Estimates, from a fitted model

Columns: ML-estimated energy gap [eV]; ML-estimated volume per atom V₀ [Å³]
SrSF (space group C2/m): 2.80, 19.71
Li3TlF6: 5.59, 11.10
La0.4Co1.6S3: 0.61, 16.68
Bi2SeBr2O11: 3.79, 15.10
Ba3Tb1.9Sm0.1P4S16: 3.29, 24.8
Al3SbAs2: 1.76, 24.6
Al0.8B0.2N: 5.91, 9.71
TaMnFeO5: 1.73, 11.57
In1.79Zn0.21O3 (space group Ia-3): 3.41, 12.77
Bi0.25As0.75SH: 1.80, 19.11
KYS2O6 (space group Pnma, no. 62): 5.97, 15.18
CdSe0.95O0.05: 1.66, 27.4
KCeGeS4: 2.57, 26.0
SrSnS2.1Se0.9 (space group Pnma, no. 62): 1.67, 24.9
ZnSb2Mo0.85W0.15O7: 3.24, 14.96
Lu0.3Dy0.7VO4: 3.63, 13.30